Estimated by a model fitted to DFT

When Na migration by the vacancy mechanism in SiC (space group P63mc) (4H, on C's site, paired with a vacancy of C, charge -1) is calculated with ML-predicted DFT (r2SCAN), the migration barrier is 4.36 eV.